Estimated by a model fitted to DFT

- Ce (111) coating on N-terminated Ti₃AlN (111) (antiperovskite structure): ML-predicted r²SCAN+rVV10 (remark: this method has passed no lab check, and failed one on pairs that react) interfacial cleavage energy 3 J/m^2
- hexagonal YCu₅ (0001) on top of orthorhombic KAuO₂ (010): ML-predicted r²SCAN+rVV10 (remark: this method failed a lab check: work of separation) work of separation (WoS) 0.34 J/m^2
- tetragonal CaMoO₄ (112) on top of triclinic Ca₂V₂O₇ (101): ML-predicted r²SCAN+rVV10 work of separation (WoS) 0.85 J/m^2
- orthorhombic CoAsS (010) on top of cubic ZnS (110): ML-predicted r²SCAN+rVV10 work of separation (WoS) 0.3 J/m^2
- Re (0001) coating on OsB₂ (210) (ruthenium diboride structure): ML-predicted r²SCAN+rVV10 (remark: this method has passed no lab check, and failed one on pairs that react) interfacial cleavage energy 4.27 J/m^2
- Cu (111) coating on TaN-terminated Ta₂N (101̄1) (ε-Fe2N structure): ML-predicted r²SCAN+rVV10 (remark: this method has passed no lab check, and failed one on pairs that react) interfacial cleavage energy 2.6 J/m^2
- hexagonal SrAg₅ (0001) on top of hexagonal Os (101̄1): ML-predicted r²SCAN+rVV10 work of separation (WoS) 3.25 J/m^2
- R-3c InF3(10-14) on Cmcm Ta3N5(001): ML-predicted r²SCAN+rVV10 work of separation (WoS) 1.73 J/m^2
- cubic HoAs (100) on top of orthorhombic Ru₂Si (001): ML-predicted r²SCAN+rVV10 work of separation (WoS) 2.36 J/m^2
- hexagonal ScAl₃C₃ (0001) on top of rhombohedral Ba₃V₂O₈ (0001): ML-predicted r²SCAN+rVV10 work of separation (WoS) 1.62 J/m^2
- K (110) coating on Ti-terminated Ti₂GaC (0001) (211 MAX structure): ML-predicted r²SCAN+rVV10 (remark: this method has passed no lab check, and failed one on pairs that react) interfacial cleavage energy 0.89 J/m^2
- Fm-3m HfB12(100) on I4/mmm RbAgO(110): ML-predicted r²SCAN+rVV10 (remark: this method failed a lab check: work of separation) work of separation (WoS) 0.84 J/m^2
- tetragonal CdGeAs₂ (100) on top of tetragonal AlInP₂ (100) [zincblende (110)]: ML-predicted r²SCAN+rVV10 work of separation (WoS) 0.85 J/m^2
- Ti (0001) coating on Y₂SiO₅ (1̄11) (X2 oxyorthosilicate structure): ML-predicted r²SCAN+rVV10 (remark: this method failed a lab check: a work of adhesion's change between two substrates) interfacial cleavage energy 1.98 J/m^2
- cubic PaIr₃ (111) on top of cubic HfIr₃ (110): ML-predicted r²SCAN+rVV10 work of separation (WoS) 4.66 J/m^2
- P21/m HfTe3(001) on Fm-3m Cu(110): ML-predicted r²SCAN+rVV10 work of separation (WoS) 1.34 J/m^2
- orthorhombic Sr₃Sn₂O₇ (100) on top of cubic RbGeI₃ (110): ML-predicted r²SCAN+rVV10 work of separation (WoS) 0.25 J/m^2
- cubic TiC (100) on top of orthorhombic BaBr₂ (100): ML-predicted r²SCAN+rVV10 (remark: this method failed a lab check: work of separation) work of separation (WoS) 0.3 J/m^2
- tetragonal CaHCl (001) on top of orthorhombic PdSe₂ (001): ML-predicted r²SCAN+rVV10 work of separation (WoS) 0.22 J/m^2
- P63/mmc Os(10-10) on P63/mmc Ru(0001): ML-predicted r²SCAN+rVV10 work of separation (WoS) 6.01 J/m^2
- Ni (111) coating on BaO-terminated BaZrO₃ (001) (cubic perovskite structure): ML-predicted r²SCAN+rVV10 (remark: this method failed a lab check: a work of adhesion's change between two substrates) interfacial cleavage energy 1.04 J/m^2
- Cmcm TiSi2(010) on R-3m B6P(10-11): ML-predicted r²SCAN+rVV10 (remark: this method failed a lab check: work of separation) work of separation (WoS) 3.2 J/m^2
- cubic Pd₃Sn (111) on top of hexagonal Re (0001): ML-predicted r²SCAN+rVV10 work of separation (WoS) 4.26 J/m^2
- hexagonal Hf₅Si₃ (101̄0) on top of cubic Nb₃Sn (100): ML-predicted r²SCAN+rVV10 work of separation (WoS) 3.86 J/m^2